Machine-learning estimates, not calculations

hexagonal FeSn(0001) grown on hexagonal ZrB₂(11-20)
functional: ML-r2SCAN+rVV10
work per unit area to separate the interface into two free surfaces: 4.01 J/m²

hexagonal Hf₃Al₃C₅(0001) grown on hexagonal LiPd(10-11)
functional: ML-r2SCAN+rVV10
work per unit area to separate the interface into two free surfaces: 3.01 J/m²

Pa-3 PdSb2(111) on Pm-3m TbMg(111)
functional: ML-r2SCAN+rVV10
work per unit area to separate the interface into two free surfaces: 2.92 J/m²

hcp Tl(0001) grown on orthorhombic Mg₂SiO₄(100)
functional: ML-r2SCAN+rVV10
remark: this method failed a lab check: work of separation
work per unit area to separate the interface into two free surfaces: 0.64 J/m²

cubic La(100) grown on TiSi₂(010) (Cmcm)
functional: ML-r2SCAN+rVV10
work per unit area to separate the interface into two free surfaces: 2.79 J/m²

D022 NbGa₃(112) grown on L12 VIr₃(110)
functional: ML-r2SCAN+rVV10
work per unit area to separate the interface into two free surfaces: 4.39 J/m²

hexagonal Pt₂Ge(11-21) grown on cubic BaF₂(111)
functional: ML-r2SCAN+rVV10
remark: this method failed a lab check: work of separation
work per unit area to separate the interface into two free surfaces: 0.55 J/m²

fcc Al(110) grown on L12 NbIr₃(100)
functional: ML-r2SCAN+rVV10
work per unit area to separate the interface into two free surfaces: 5.64 J/m²

cubic TaN(100) grown on C15 PrMg₂(111)
functional: ML-r2SCAN+rVV10
work per unit area to separate the interface into two free surfaces: 2.22 J/m²

hexagonal Tm(10-11) grown on orthorhombic MoP₂(010)
functional: ML-r2SCAN+rVV10
work per unit area to separate the interface into two free surfaces: 3.56 J/m²

rhombohedral RbSmS₂(10-14) grown on cubic ErNiSb(110)
functional: ML-r2SCAN+rVV10
work per unit area to separate the interface into two free surfaces: 1.01 J/m²

tetragonal Cr₅B₃(001) grown on hexagonal Dy(10-10)
functional: ML-r2SCAN+rVV10
work per unit area to separate the interface into two free surfaces: 3.97 J/m²

fcc Rh(100) grown on α-Pt₂Si(101)
functional: ML-r2SCAN+rVV10
work per unit area to separate the interface into two free surfaces: 3.62 J/m²

cubic Ir(110) grown on fcc Ag(100)
functional: ML-r2SCAN+rVV10
work per unit area to separate the interface into two free surfaces: 3.15 J/m²

cubic ScPd₃(100) grown on hexagonal Zr₅Al₃C(10-10)
functional: ML-r2SCAN+rVV10
work per unit area to separate the interface into two free surfaces: 4.18 J/m²

tetragonal Sn(101) grown on hexagonal ZrNi₃(10-10)
functional: ML-r2SCAN+rVV10
work per unit area to separate the interface into two free surfaces: 3.07 J/m²

bcc Cr(100) grown on tetragonal Bi₂O₂Se(101)
functional: ML-r2SCAN+rVV10
remark: this method failed a lab check: work of separation
work per unit area to separate the interface into two free surfaces: 2.29 J/m²

P63/mmc Zr(0001) on Im-3m Cs(111)
functional: ML-r2SCAN+rVV10
work per unit area to separate the interface into two free surfaces: 0.7 J/m²

cubic ZrMo₂(111) grown on hexagonal Zr₃Al₃C₅(0001)
functional: ML-r2SCAN+rVV10
work per unit area to separate the interface into two free surfaces: 3.19 J/m²

cubic BaNbO₃(100) grown on PbFCl-type LaSF(001)
functional: ML-r2SCAN+rVV10
remark: this method failed a lab check: work of separation
work per unit area to separate the interface into two free surfaces: 1.54 J/m²

hexagonal Ti(10-11) grown on tetragonal Ti₃Ge(101)
functional: ML-r2SCAN+rVV10
work per unit area to separate the interface into two free surfaces: 3.97 J/m²

β-W(110) grown on hexagonal CdSe(11-20)
functional: ML-r2SCAN+rVV10
remark: this method failed a lab check: work of separation
work per unit area to separate the interface into two free surfaces: 2.19 J/m²

orthorhombic Ta₃S₂(010) grown on bcc Nb(110)
functional: ML-r2SCAN+rVV10
work per unit area to separate the interface into two free surfaces: 2.25 J/m²

hexagonal WC(10-11) grown on tetragonal Bi₂O₂Se(101)
functional: ML-r2SCAN+rVV10
remark: this method failed a lab check: work of separation
work per unit area to separate the interface into two free surfaces: 2.1 J/m²

AuCu3-type TmIn₃(100) grown on hexagonal GaN(10-10)
functional: ML-r2SCAN+rVV10
remark: this method failed a lab check: work of separation
work per unit area to separate the interface into two free surfaces: 1.95 J/m²

tetragonal TaMoN(001) grown on α-Ti₃SiC₂(10-12)
functional: ML-r2SCAN+rVV10
work per unit area to separate the interface into two free surfaces: 2.6 J/m²

Sc(0001) on HfO2(100) (polar orthorhombic hafnia structure)
functional: ML-r2SCAN+rVV10
remark: this method failed a lab check: a work of adhesion's change between two substrates
reversible work per unit area to separate the interface into two free surfaces: 2.44 J/m²

cubic TaIr₃(100) grown on TiSi₂(111) (Fddd)
functional: ML-r2SCAN+rVV10
work per unit area to separate the interface into two free surfaces: 5.07 J/m²

P-3m1 Sb2Te(0001) on Pm-3m TiIr3(110)
functional: ML-r2SCAN+rVV10
work per unit area to separate the interface into two free surfaces: 3.12 J/m²

cubic ZnS(110) grown on loellingite FeAs₂(010)
functional: ML-r2SCAN+rVV10
work per unit area to separate the interface into two free surfaces: 1.1 J/m²

Pm-3m SrTiO3(110) on P-4m2 AlGaAs2(001) [zincblende (100)]
functional: ML-r2SCAN+rVV10
work per unit area to separate the interface into two free surfaces: 0.75 J/m²

L12 VRh₃(100) grown on Pu2C3-type Y₂C₃(100)
functional: ML-r2SCAN+rVV10
work per unit area to separate the interface into two free surfaces: 3.09 J/m²